Provenance: each value below was estimated by a machine-learned model emulating the named method, and none was calculated or measured. Some random noise has been added.

Question: For zinc-blende GaAs containing Si at a site normally held by As and Ca substituting for Ga as nearest neighbours, what is the pairing energy (isolated neutral defects minus neutral pair, positive if bound) in ML-estimated HSE06? Answer: about -0.3 eV.
With ML-estimated HSE06, the pair binding energy for one W atom in place of a host Zn atom paired with the Zn monovacancy at nearest-neighbour distance in InGaZnO4 (P2/m) (remark: all defects neutral) is 4.35 eV.
Estimated neutral binding energy (referenced to the two isolated neutral defects, positive if pairing is favoured) for an interstitial Ru atom paired with substitutional H at nearest-neighbour distance in Ge (Fd-3m) (ML-estimated HSE06): 2.11 eV.
At the ML-estimated HSE06 level, the pair stabilization energy (energy saved by combining two neutral defects into a neutral complex) for the B_i defect directly beside a single Co interstitial in zinc-blende CdTe is about 3.0 eV.
